Learned estimates of DFT results for known or invented materials (not calculations):

ML-r2SCAN+rVV10 run on Bi2TiHf6 [P-62m] finished: states at Fermi level with spin-orbit coupling = 0.439 per eV per atom
ML-r2SCAN+rVV10 run on SnSb6Te10 [R-3m] finished: states at Fermi level with spin-orbit coupling = 0.0112 per eV per atom